To the reader: each result here is what a machine-learned model estimates the named functional would give, not a calculation or measurement. Some random noise has been added.

Using ML-estimated r2SCAN, we find that the work of adhesion (energy per area to part the interface into relaxed surfaces, leaving the impurity where the energy is lower) for an interface holding 9.6 atoms of P per square nanometre between Na(110) and SnO(001) (litharge structure) (remark: not checked against measurements) is 0.00 J/m2.
Within the ML-estimated r2SCAN approximation, the relaxed work of separation (impurity left on the energetically preferred surface) for BiOCl(001) (matlockite structure) coated with Pt(001), with an amount of Cl equivalent to 0.20 ML at the boundary (remark: not checked against measurements) takes the value 0.11 J/m2.
Q: What is the ML-estimated r2SCAN+rVV10 interfacial work of separation for the Au(001)/Ga2O3(010) (β-gallia structure) junction incorporating 6.5 F atoms per square nanometre (remark: this method failed a lab check: a work of adhesion's change between two substrates)? A: 1.85 J/m².
The neutral-pair binding energy for substitutional N on the O site and Au substituting for Si in adjacent positions in the zircon, ZrSiO4 lattice, according to ML-estimated HSE06, is about 1.06 eV.
The overall cluster binding energy (all species neutral, positive when more stable than the fully separated parts) that ML-estimated HSE06 assigns to a complex of one vacancy and one B and three P on adjoining lattice sites in Ge is 4.52 eV.
We report the ML-estimated r2SCAN+rVV10 work of separation (relaxed separated slabs minus the joined interface, per unit area, with the impurity on its preferred side) for a film of Ca(111) on B-ended CuAl2-type W2B(001) with H at 1.56 monolayer coverage at the interface (remark: this method has passed no lab check, and failed one on pairs that react) as 1.4 J/m².
Q: What is the ML-estimated HSE06 pair binding energy (neutral charge states, negative if unbound) for SiGe with one Be atom in place of a host Si atom sitting right next to one Ag atom in an interstitial position? A: 1.8 eV.
